Ba$_{2}$LaAlO$_{5}$ (Fmmm) / ML-r²SCAN / electron effective mass: 0.93 m_e
tantalum (110)/Cu$_{2}$MgSiSe$_{4}$ (010) Schottky contact / ML-r2SCAN+rVV10 with HSE06 band edges (remark: this method failed a lab check) / electron barrier: 1.07 eV
S in Ti at 700 K / ML-r²SCAN / free energy of segregation to grain boundaries: -0.48 eV
Mg$_{4}$Te$_{3}$Se (R3m), Te monovacancy (V$_\text{Te}$), under the most favorable growth conditions for the defect / ML-r2SCAN+rVV10 with HSE06 band edges (remark: further charges may be stable) / formation energy with Fermi level in mid gap: 1.67 eV
pyrite-type zinc dioxide, Cl at the O position (Cl$_\text{O}$) / ML-r2SCAN with HSE06 band edges (remark: further charges may be stable) / transition level above valence band (+1/0): 0.97 eV
zinc metal (I4$_{1}$/amd), manganese dissolved at low concentration / ML-r²SCAN / heat of solution from its element: 0.07 eV
MgNi2O4 (I41/a), Mg and Ni on each other's sites, charge: 0 / ML-r2SCAN+U / energy to exchange two nearby atoms: 0.53 eV
Pt$_{2}$PdF$_{6}$ (C2/m) / ML-r2SCAN+U / formation energy: -1.20 eV/atom
gallium nitride covered by amorphous Zr$_{0.8}$Er$_{0.2}$O$_{1.9}$ / ML-r2SCAN with hybrid band edges (remark: a learned potential made the glass; this method failed a lab check; 4f levels left out) / electron barrier: 1.37 eV
a-SiO$_{2}$/a-HfO$_{2}$ interface with Sr–V oxide interlayer (cation ratio 50:50) / ML-r²SCAN (remark: a learned potential made the glass; this method failed a lab check; the HfO2 is largely crystalline) / threshold shift: -0.622 V
amorphous C67Pd33 at 2.777 g/cm³ / ML-r2SCAN+rVV10 (remark: a learned potential made the glass) / Young's modulus: 288 GPa
Ti$_{3}$Si$_{2}$ (211) surface (P4/mbm) / an ML model of the study of adsorption in HSE06 (starting from r2SCAN's structures) / adsorption energy of OH by HSE06: -2.41 eV
LiTlSiF6 (P312) / ML-r²SCAN / electronic permittivity: 2.24
InGaTe$_{2}$ (P6$_{3}$mc) / ML-r2SCAN+rVV10 / bulk modulus: 24.3 GPa
monolayer SnS2 on Pd(111) / ML-r2SCAN+rVV10 with HSE06 band edges (remark: this method failed a lab check) / electron barrier: 0.38 eV
a-Te$_{0.63}$Sn$_{0.23}$S$_{0.14}$ / ML-r2SCAN+rVV10 (remark: a learned potential made the glass) / Young's modulus: 22.4 GPa
TiVGa$_{2}$ (P4/mmm) / ML-r²SCAN / shear modulus: 77 GPa
Cu2HgGeS4 (Pmn21), Sb on Ge's site / ML-r2SCAN with HSE06 band edges (remark: further charges may be stable) / transition level above valence band (+1/0): 0.91 eV
Zr$_{5}$Ge$_{3}$ (0001)/lutetium nitride (100) Schottky contact / ML-r2SCAN+rVV10 with HSE06 band edges (remark: this method failed a lab check) / electron barrier: -0.16 eV
Ca$_{6}$AlP$_{5}$ (P6$_{3}$/mcm), S at the P position (S$_\text{P}$), under the most favorable growth conditions for the defect / ML-r2SCAN+rVV10 with HSE06 band edges (remark: further charges may be stable) / formation energy with Fermi level in mid gap: 0.07 eV
SiAl (11$\bar{2}$0) surface (R$\bar{3}$m) / ML-r²SCAN / adsorption energy of Cl by r2SCAN: -1.54 eV
Pnma Nd2S3(100) on P-3m1 SnSe2(0001) / ML-r2SCAN+rVV10 with HSE06 band edges (remark: 4f levels left out) / valence offset (film less substrate): 0.15 eV
strontium orthotitanate (001) on an yttrium scandate (100) substrate / ML-r2SCAN+rVV10 with HSE06 band edges / valence offset (film less substrate): 0.41 eV
yttrium fluoride (001) covered by titanium (0001) / ML-r2SCAN+rVV10 with HSE06 band edges / electron barrier: 3.09 eV
Au$_{32}$TeS$_{15}$ (P$\bar{4}$3m), at T = 300 K / ML-r²SCAN / isotopically pure lattice thermal conductivity: 0.61 W/(m K)
MgZnSe$_{2}$ (R3m), Cr at the Zn position (Cr$_\text{Zn}$), under the most favorable growth conditions for the defect / ML-r2SCAN+rVV10 with HSE06 band edges (remark: further charges may be stable) / formation energy with Fermi level in mid gap: 0.86 eV
a-Te$_{0.51}$Si$_{0.23}$Ge$_{0.15}$Se$_{0.11}$ / ML-r2SCAN+D3 (remark: a learned potential made the glass) / formation energy: -0.02 eV/atom
CdBa4Te4Se (Imm2) / ML-r2SCAN and r2SCAN+rVV10 / static dielectric constant: 11.8
crystalline Ti3HfC4 on amorphous ZrO2 with 7 O/nm² between them / ML-r²SCAN (remark: a learned potential made the glass) / unrelaxed work of separation: 3.52 J/m²
MgBeSe$_{2}$ (I$\bar{4}$2d) / ML-HSEsol / static dielectric constant: 7.4
iron palladium (021) surface (Cmcm) / ML-RPBE / surface energy: 1.44 J/m2
RaHfS$_{3}$ (C2/m) / ML-r²SCAN / bulk modulus: 57 GPa